Estimated by a model fitted to DFT

| Crystal | Method | Remark | Result |
|---|---|---|---|
| orthorhombic hafnium disilicide (010) deposited on cubic Nb3Al2C(100) | ML-predicted r2SCAN+rVV10 | - | separation work 3.93 J m-2 |
| tetragonal yttrium tetraboride (100) deposited on orthorhombic platinum silicide (100) | ML-predicted r2SCAN+rVV10 | - | separation work 3.3 J m-2 |
| P-3m1 ZrTe2(0001) on F-43m LiZnP(110) | ML-predicted r2SCAN+rVV10 | this method failed a lab check: work of separation | separation work 0.36 J m-2 |
| hexagonal gallium nitride (0001)B deposited on rhombohedral molybdenum disulfide (0001) | ML-predicted r2SCAN+rVV10 | - | separation work 0.5 J m-2 |
| cubic LaCd(100) deposited on orthorhombic strontium bismuth tantalate (100) | ML-predicted r2SCAN+rVV10 | this method failed a lab check: work of separation | separation work 3.61 J m-2 |
| nickel germanide (111) covered by CuZn(110) | ML-predicted r2SCAN+rVV10 | this method has passed no lab check, and failed one on pairs that react | ideal work of separation (W_sep) 2.3 J m-2 |
| fcc gold(110) deposited on hcp osmium(0001) | ML-predicted r2SCAN+rVV10 | - | separation work 3.27 J m-2 |
| Cmcm ZrSi2(021) on Fm-3m HfC(100) | ML-predicted r2SCAN+rVV10 | - | separation work 2.16 J m-2 |
| cubic zirconium nitride (100) deposited on monoclinic scandium disilicate (010) | ML-predicted r2SCAN+rVV10 | this method failed a lab check: work of separation | separation work 1.68 J m-2 |
| yttrium orthoaluminate (010) covered by palladium(001) | ML-predicted r2SCAN+rVV10 | this method failed a lab check: a work of adhesion's change between two substrates | ideal work of separation (W_sep) 2.06 J m-2 |
| tetragonal Ta2Ni(110) deposited on orthorhombic dicobalt silicide (001) | ML-predicted r2SCAN+rVV10 | - | separation work 5.25 J m-2 |
| cubic ZrRu(111) deposited on rhombohedral molybdenum disulfide (0001) | ML-predicted r2SCAN+rVV10 | this method failed a lab check: work of separation | separation work 1.81 J m-2 |
| orthorhombic KAs(001) deposited on cubic sodium bromide (100) | ML-predicted r2SCAN+rVV10 | - | separation work 0.28 J m-2 |
| γ′-Cu3Al(001) deposited on cubic YbHg(100) | ML-predicted r2SCAN+rVV10 | - | separation work 2.54 J m-2 |
| δ-Ni2Si(100) deposited on β-W(100) | ML-predicted r2SCAN+rVV10 | - | separation work 5.3 J m-2 |
| P6/mmm TaB2(10-11) on I41/amd Sn(101) | ML-predicted r2SCAN+rVV10 | - | separation work 1.6 J m-2 |
| bcc niobium(110) deposited on cubic indium arsenide (100) | ML-predicted r2SCAN+rVV10 | this method failed a lab check: work of separation | separation work 2.78 J m-2 |
| hexagonal Nb3Te4(10-10) deposited on hexagonal boron nitride (0001) | ML-predicted r2SCAN+rVV10 | this method failed a lab check: work of separation | separation work 0.45 J m-2 |
| orthorhombic indium oxyfluoride (101) deposited on spinel zinc rhodium oxide (110) | ML-predicted r2SCAN+rVV10 | - | separation work 2.22 J m-2 |
| P63/mmc Sm(0001) on I4/mcm Mo5Si3(110) | ML-predicted r2SCAN+rVV10 | - | separation work 3.39 J m-2 |
| fcc silver(100) deposited on trigonal Co2AlSi2(0001) | ML-predicted r2SCAN+rVV10 | - | separation work 2.09 J m-2 |
| Cu(001) on CaF2(110) (fluorite structure) | ML-predicted r2SCAN+rVV10 | this method failed a lab check: a work of adhesion's change between two substrates | ideal work of separation (W_sep) 0.53 J m-2 |
| cubic YPd3(111) deposited on cubic trimolybdenum silicide (111) | ML-predicted r2SCAN+rVV10 | - | separation work 3.32 J m-2 |
| hexagonal Ti2InN(0001) deposited on ilmenite-type calcium stannate (10-14) | ML-predicted r2SCAN+rVV10 | this method failed a lab check: work of separation | separation work 3.9 J m-2 |
| tetragonal CuAu(001) deposited on orthorhombic lead zirconate (001) | ML-predicted r2SCAN+rVV10 | this method failed a lab check: work of separation | separation work 1.83 J m-2 |
| cubic PtAl(111) deposited on monoclinic tantalum diarsenide (20-1) | ML-predicted r2SCAN+rVV10 | - | separation work 2.4 J m-2 |
| Pm-3m SrHg(100) on I4/mmm In(110) | ML-predicted r2SCAN+rVV10 | - | separation work 1.4 J m-2 |
| Im-3m Ta(110) on R-3m Sr3V2O8(0001) | ML-predicted r2SCAN+rVV10 | this method failed a lab check: work of separation | separation work 1.17 J m-2 |
| nickel disilicide (110) covered by zirconium(0001) | ML-predicted r2SCAN+rVV10 | this method has passed no lab check, and failed one on pairs that react | ideal work of separation (W_sep) 4.01 J m-2 |
| monoclinic bismuth dioxide (100) deposited on orthorhombic calcium titanate (100) | ML-predicted r2SCAN+rVV10 | - | separation work 0.56 J m-2 |
| Mg-ended potassium magnesium fluoride (001) covered by nickel(111) | ML-predicted r2SCAN+rVV10 | this method failed a lab check: a work of adhesion's change between two substrates | ideal work of separation (W_sep) 0.59 J m-2 |
| orthorhombic scandium monosilicide (010) deposited on PbFCl-type lanthanum fluorosulfide (001) | ML-predicted r2SCAN+rVV10 | this method failed a lab check: work of separation | separation work 1.04 J m-2 |